Na2O(111) (antifluorite type)–AgMg(110) interface; ML-r2SCAN+rVV10 (remark: this method failed a lab check); interfacial work of separation: 0.41 J/m2
Rh(001) on Si-ended CoSi(111) (FeSi structure); ML-r2SCAN+rVV10 (remark: this method failed a lab check); interfacial work of separation: 4.65 J/m2
Hf-terminated SrHfO3(101) (orthorhombic perovskite type)–Ca(111) interface; ML-r2SCAN+rVV10 (remark: this method failed a lab check); interfacial work of separation: 1.36 J/m2
TaN(10−11) (ε-TaN structure)–NiAl(110) interface; ML-r2SCAN+rVV10 (remark: this method failed a lab check); interfacial work of separation: 2.79 J/m2